Compound	Space group	Theory	Product of resistivity and electron mean free path along the most favourable axis [×10⁻¹⁶ Ω m²]
Ca2Pd3Cu	R-3m	ML-r2SCAN meta-GGA	15.2
orthorhombic LaPt$_2$V$_5$	Immm	ML-r2SCAN meta-GGA	14.9
hexagonal Sc$_2$Co$_3$Ir	P6$_3$/mmc	ML-r2SCAN meta-GGA	17.2
Si3BP5	P3m1	ML-r2SCAN+rVV10	165
Al7InPd4Pt2	Imma	ML-r2SCAN meta-GGA	12.7
Zr4Ni2Sn5	P2/m	ML-r2SCAN meta-GGA	16.0
trigonal Hf$_3$AlMo$_3$N$_2$	P$\bar{3}$m1	ML-r2SCAN meta-GGA	15.0
rhombohedral Ra$_4$YIr$_3$O$_{12}$	R$\bar{3}$m	ML-r2SCAN meta-GGA	62.3
tetragonal Sc$_4$Fe$_2$O	I4/mmm	ML-r2SCAN meta-GGA	39.2
HfZrPd	P4/nmm	ML-r2SCAN meta-GGA	12.1
orthorhombic Y$_4$Te$_3$Sb	Cmmm	ML-r2SCAN+rVV10	16.9
monoclinic MgNi$_{13}$MoW$_2$	C2/m	ML-r2SCAN meta-GGA	16.5
La4ZnGa	P21/m	ML-r2SCAN meta-GGA	22.2
monoclinic Nb$_7$Sb$_4$	C2/m	ML-r2SCAN meta-GGA	22.4
hexagonal Ti$_3$AsTe$_3$	P6$_3$/m	ML-r2SCAN+rVV10	34.9
Ba2Pd4CoSi3	P-4m2	ML-r2SCAN meta-GGA	13.7
LaNi2PN	Cmcm	ML-r2SCAN meta-GGA	12.1
Sm3Cu3Ag2Sn3Pt	P1	ML-r2SCAN meta-GGA	27.3
rhombohedral Ac$_{36}$Ti$_3$In$_3$Ge$_{17}$	R3m	ML-r2SCAN meta-GGA	63.4
Sr2LaZrO6	P21/c	ML-r2SCAN meta-GGA	60.8
tetragonal Y$_2$Al$_2$In	P4/mbm	ML-r2SCAN meta-GGA	18.1
monoclinic CaMg$_3$Zn$_6$Pd$_2$	C2/m	ML-r2SCAN meta-GGA	11.5
Y3RhZn2Al3	P-62m	ML-r2SCAN meta-GGA	12.3
monoclinic Ba$_5$Hf$_4$	C2/m	ML-r2SCAN meta-GGA	32.7